Surrogate-model predictions

Q: What does ML-hybrid DFT (HSE06) give for the Hf-Lu pair (Hf_Y–Lu_Y) in bixbyite Y2O3?
A: The E_bind (positive means attraction) for Hf_Y[1+] + Lu_Y[0] ⇌ (Hf_Y-Lu_Y)[1+] is 0.07 eV.

Q: What does ML-estimated hybrid DFT (HSE06) give for the N-Li pair (N_O–Li_i) in hexagonal La2O3 (P-3m1)?
A: The E_bind (positive means attraction) for N_O[2+] + Li_i[1+] ⇌ (N_O-Li_i)[3+] is -0.22 eV.

Task: estimate the ML-estimated hybrid DFT (HSE06) result for the vacancy-Fe pair (V_O–Fe_i) in alpha-quartz SiO2.
Answer: E_bind (positive means attraction) for Fermi energy at the conduction band edge 1.17 eV

Task: estimate the surrogate hybrid DFT (HSE06) result for the O-N pair (O_Si–N_i) in diamond cubic Si.
Answer: E_bind (positive means attraction) for Fermi energy at the valence band edge 1.72 eV

Q: What does surrogate hybrid DFT (HSE06) give for the Fe-Ti pair (Fe_Al–Ti_Al) in corundum (Al2O3)?
A: The E_bind (positive means attraction) for neutral pair from neutral constituents is 0.62 eV.

Task: estimate the ML-predicted hybrid DFT (HSE06) result for the Cl-vacancy pair (Cl_O–V_Si) in sinoite (Si2N2O).
Answer: E_bind (positive means attraction) for Cl_O[1+] + V_Si[1+] ⇌ (Cl_O-V_Si)[2+] 2.59 eV

Q: What does ML-estimated hybrid DFT (HSE06) give for the Be-H pair (Be_i–H_i) in 4H-SiC?
A: The E_bind (positive means attraction) for neutral pair from neutral constituents is 2.02 eV.

Task: estimate the ML-estimated hybrid DFT (HSE06) result for the Ga-S pair (Ga_Ti–S_O) in rutile TiO2.
Answer: E_bind (positive means attraction) for Ga_Ti[1−] + S_O[8+] ⇌ (Ga_Ti-S_O)[7+] 0.89 eV

Task: estimate the ML-estimated hybrid DFT (HSE06) result for the In-Y pair (In_B–Y_B) in zinc-blende BN.
Answer: E_bind (positive means attraction) for In_B[0] + Y_B[0] ⇌ (In_B-Y_B)[0] -0.1 eV

Q: What does ML-predicted hybrid DFT (HSE06) give for Si on Ge's site next to interstitial Fe in diamond-cubic Ge (Fd-3m)?
A: The E_bind (positive means attraction) for neutral pair from neutral constituents is 0.09 eV.

Task: estimate the ML-hybrid DFT (HSE06) result for Ca on Mo's site next to Zr on Mo's site in 2H-MoS2 (P63/mmc).
Answer: E_bind (positive means attraction) for Ca_Mo[0] + Zr_Mo[2−] ⇌ (Ca_Mo-Zr_Mo)[2−] 0.55 eV

Task: estimate the ML-predicted hybrid DFT (HSE06) result for As on O's site next to Nb on In's site in bixbyite In2O3 (Ia-3).
Answer: E_bind (positive means attraction) for As_O[5+] + Nb_In[2+] ⇌ (As_O-Nb_In)[7+] -2.37 eV

Q: What does ML-hybrid DFT (HSE06) give for C on O's site next to Fe on Hf's site in monoclinic HfO2 (P21/c)?
A: The E_bind (positive means attraction) for C_O[1+] + Fe_Hf[1−] ⇌ (C_O-Fe_Hf)[0] is 2.11 eV.

Q: What does ML-hybrid DFT (HSE06) give for Be on C's site next to interstitial Cu in C (Fd-3m)?
A: The E_bind (positive means attraction) for neutral pair from neutral constituents is 5.54 eV.

Q: What does surrogate hybrid DFT (HSE06) give for the Mn-vacancy pair (Mn_Al–V_Al) in wurtzite AlN (P63mc)?
A: The E_bind (positive means attraction) for Fermi energy at the valence band edge is -0.33 eV.

Q: What does ML-estimated hybrid DFT (HSE06) give for N on O's site next to interstitial Co in HfZrO4 (Pc) (an ordered alloy)?
A: The E_bind (positive means attraction) for N_O[1−] + Co_i[1+] ⇌ (N_O-Co_i)[0] is 0.54 eV.